Crystal & Space group & Method & First-moment Debye temperature [K] \\
\hline
TaFe₂ & R3 & ML-r²SCAN & 368 \\
Ca₂CuN₂ & I4/mmm & ML-r²SCAN & 552 \\
RaAg2O2 & I41/amd & ML-r²SCAN & 365 \\
RbPd₂F₅ & Imma & ML-r²SCAN & 438 \\